Surrogate-model predictions

| Compound | Functional | Remark | Work of separation [J/m²] |
|---|---|---|---|
| trigonal ThCu$_2$P$_2$(0001) covered by trigonal La$_2$O$_3$(01$\bar{1}$1) | surrogate r2SCAN+rVV10 | - | 1.04 |
| rhombohedral Ti$_2$O$_3$(01$\bar{1}$2) covered by C15 PrPt$_2$(110) | surrogate r2SCAN+rVV10 | - | 2.18 |
| Al(111) in contact with NiSi(011) | surrogate r2SCAN+rVV10 | this method has passed no lab check, and failed one on pairs that react | 2.33 |
| tetragonal Mn$_2$Au(001) covered by orthorhombic HfSi(001) | surrogate r2SCAN+rVV10 | - | 3.1 |
| P-3m1 Sb2Te(0001) on Pm-3m FeNi3(111) | surrogate r2SCAN+rVV10 | - | 1.76 |
| cubic LaAlO$_3$(110) covered by B3 AlSb(110) | surrogate r2SCAN+rVV10 | - | 1.18 |
| Pm-3m TiRu(111) on P6/mmm CoSn(10-10) | surrogate r2SCAN+rVV10 | - | 3.45 |
| orthorhombic MoP$_2$(010) covered by ζ-Fe2N-type V$_2$C(110) | surrogate r2SCAN+rVV10 | - | 4.55 |
| TiSi$_2$(001) [Cmcm] covered by orthorhombic ZrPtGe(100) | surrogate r2SCAN+rVV10 | - | 3.27 |
| P-3m1 Cs2PtC2(10-10) on Pbcm CaNb2O4(010) | surrogate r2SCAN+rVV10 | - | 1.53 |
| polar orthorhombic ZrO$_2$(110) covered by orthorhombic ScGe(010) | surrogate r2SCAN+rVV10 | this method failed a lab check: work of separation | 2.07 |
| cubic KMgF$_3$(100) covered by rhombohedral RbTmS$_2$(10$\bar{1}$1) | surrogate r2SCAN+rVV10 | - | 0.44 |